Surrogate-model predictions

monoclinic Pb2O3(100) on a monoclinic HfSe3(001) substrate by ML-estimated r²SCAN+rVV10 -> work of separation 0.36 J/m²
orthorhombic BaSiO3(001) on a monoclinic SrAl4O7(100) substrate by ML-estimated r²SCAN+rVV10 -> work of separation 1.12 J/m²
fcc Al(111) on a NaTl-type LiGa(111) substrate by ML-estimated r²SCAN+rVV10 -> work of separation 1.03 J/m²
L12 NbIr3(111) on a monoclinic Nb2O5(100) substrate by ML-estimated r²SCAN+rVV10 (remark: this method failed a lab check: work of separation) -> work of separation 2.15 J/m²
tetragonal MnIr(110) on a hexagonal Ti5Si3(10-10) substrate by ML-estimated r²SCAN+rVV10 -> work of separation 4.62 J/m²
Ti(0001) on YB6(111) (calcium hexaboride structure) by ML-estimated r²SCAN+rVV10 (remark: this method has passed no lab check, and failed one on pairs that react) -> work of separation 3.88 J/m²
P212121 KAs(001) on Fm-3m RbCl(100) by ML-estimated r²SCAN+rVV10 -> work of separation 0.33 J/m²
orthorhombic CaAg(001) on a tetragonal SnO2(100) substrate by ML-estimated r²SCAN+rVV10 (remark: this method failed a lab check: work of separation) -> work of separation 2.17 J/m²